ML estimates for materials that may not exist (not first-principles results).

With ML-r2SCAN, we obtain for Mn2SrN [Cmcm] a mean sound velocity vm of 3.24 km s⁻¹. With ML-r2SCAN, we obtain for HoTi2Al4 [I4/mmm] a mean sound velocity vm of 4.26 km s⁻¹.